compound	space group	method	predicted band gap [eV]
GeTe2	P63mc	ML-HSE	0.00
MgNaK$_{3}$Cl$_{6}$	R$\bar{3}$c	ML-HSE06+D3	6.63
Ti$_{3}$Sr$_{2}$O$_{8}$	P6$_{3}$mc	ML-DD-r²SCANH with spin-orbit coupling	5.00
Pa$_{2}$Si$_{2}$O$_{9}$	Pmmn	ML-HSE	5.04
VHf$_{2}$O$_{6}$	P4$_{2}$/mnm	ML-GW (G0W0 from r²SCAN)	1.92
Ga$_{2}$TlLi$_{3}$O$_{6}$	Pmc2$_{1}$	ML-HSE	2.81
C$_{2}$H$_{5}$O$_{2}$N	P2$_{1}$	ML-HSE	6.66
Rb2VBr5F	I4mm	ML-HSE	2.09
BaGeS2	Pmc21	ML-HSE	1.53
Y$_{2}$Mg$_{13}$O$_{16}$	R$\bar{3}$m	ML-HSE	5.56
Ag$_{2}$Rb$_{3}$KSb$_{2}$	P3	ML-HSE	1.74
BaCuB$_{2}$O$_{6}$	P$\bar{1}$	ML-HSE	1.64